Values estimated by a neural network for materials that may not exist (not calculations):

a-ZrO2 with a Ta3Pt overlayer by ML-r²SCAN (remark: a learned potential made the glass) → unrelaxed work of separation 3.63 J/m²
β-AlIn0.25Ga0.75O3/β-Ga2O3 on β-LaInO3(001) by an ML model of a dielectric-dependent hybrid + spin-orbit coupling (remark: this method failed a lab check) → electron barrier from the first layer into the second -0.64 eV
Pd24AgSr7O32 in Im-3, no. 204 by ML-r²SCAN → bulk modulus 174 GPa
Cs2PdAs2 in Cmcm, temperature: 300 by ML-r2SCAN+rVV10 → mean lattice thermal conductivity with one isotope of each element at 300 K by the Boltzmann equation in r2SCAN 0.61 W/(m K)